Estimated by a model fitted to DFT

[ML-r²SCAN+rVV10] Rh (001) in contact with Ga2O3 (010) (β-gallia structure) (remark: this method failed a lab check: a work of adhesion's change between two substrates): work of separation = 2.2 J/m²
[ML-r²SCAN+rVV10] Cu3Sn (100) (Pmmn)/PdSi (011) (Pnma) stack: work of separation = 2.2 J/m²
[ML-r²SCAN+rVV10] Y3Ge4 (001) (Cmcm)/Nb5Si3 (100) (I4/mcm) stack: work of separation = 2.7 J/m²
[ML-r²SCAN+rVV10] P21/c SrBiO3(010) on Pm-3m BaSnO3(110): work of separation = 2.5 J/m²
[ML-r²SCAN+rVV10] MoP (10-11) (P-6m2)/LaRh (111) (Cmcm) stack: work of separation = 2.7 J/m²
[ML-r²SCAN+rVV10] P4/mmm FeNi(101) on Im-3m Fe(110): work of separation = 4.9 J/m²
[ML-r²SCAN+rVV10] SiTe2 (0001) (P-3m1)/Ni (100) (Fm-3m) stack: work of separation = 2.4 J/m²
[ML-r²SCAN+rVV10] P21/m HfSe3(001) on I-42d CuGaS2(110): work of separation = 0.4 J/m²